# Surrogate-model predictions for materials that may not exist (not calculations)

MnPd5 (P6/mmm) was studied in ML-r2SCAN, where its bare plasma frequency ω_pl equals 5.07 eV.
Within ML-r2SCAN, Rh4ZnFe3 (Pmmm) is found to have a bare plasma frequency ω_pl of 4.51 eV.
Within ML-r2SCAN, La2PtGe2 (P4/mbm) is found to have a bare plasma frequency ω_pl of 2.47 eV.
La2RhGa7 (P-4m2) was studied in ML-r2SCAN, where its bare plasma frequency ω_pl equals 3.39 eV.